Read every value below as a machine-learned estimate of what the stated method would give, not as a calculation or measurement. Some random noise has been added.

Modelling a vacancy on the S sublattice with the Bi_W substitutional defect as its nearest neighbour in single-layer WS2 with surrogate HSE06, one finds that the binding energy (cost of moving the two defects far apart, all species neutral) is 1.73 eV.
The complex binding energy for neutral pair from neutral constituents (energy released on pairing) obtained with surrogate HSE06 for a pair made of Ti in an interstitial position and a Sb dopant on a Zn site in wurtzite zinc oxide is 1.4 eV.
System: an interstitial Hf atom attached to a vacant site bordered by two Sn in substitutional positions in silicon-I; functional: surrogate HSE06; incremental binding energy (separate cluster and interstitial minus the combined complex, all neutral): about 2.4 eV.
Entry for the (Cr_Si–Na_Si) defect complex in elemental silicon-I: surrogate HSE06 pairing energy for neutral pair from neutral constituents (positive = bound) = 1.23 eV.
If you need the E_bind (positive means attraction) for neutral pair from neutral constituents for the vacancy–Ta complex (Va(In)–Ta(In)) in CuAu-I ordered In0.5Ga0.5As (ordered alloy), surrogate HSE06 gives 1.1 eV.
For Al on Ge's site next to Al on Ge's site in zinc-blende SiGe (F-43m, an ordered alloy), the pairing energy for neutral pair from neutral constituents (positive if bound) expected from surrogate HSE06 is about 0.14 eV.
For Pt on Si's site next to interstitial W in zinc-blende SiGe (F-43m, an ordered alloy), we find the surrogate HSE06 E_bind for neutral defects (positive if bound) to be 1.57 eV.
The interfacial work of separation (both surfaces relaxed, impurity retained by the one that binds it more strongly) for the Mg(0001)/Hf-ended orthorhombic perovskite-structured SrHfO3(101) interface after the addition of 6.8 atoms of N per square nanometre (remark: this method failed a lab check: a work of adhesion's change between two substrates), according to surrogate r2SCAN+rVV10, is about 2.16 J/m².
Turning to Sn(100)/SiO2(111) (α-cristobalite type) with 1.1e15 atoms/cm² of O between film and substrate (remark: not checked against measurements), the surrogate r²SCAN relaxed adhesion energy (work per area to split the interface, minimized over which surface keeps the impurity) amounts to 0.1 J/m².
Next is a vacant site bordered by one Mg and one Ga in substitutional positions in α-Ge, where surrogate HSE06 puts the overall cluster binding energy (all species neutral, positive when more stable than the fully separated parts) at 2.6 eV.
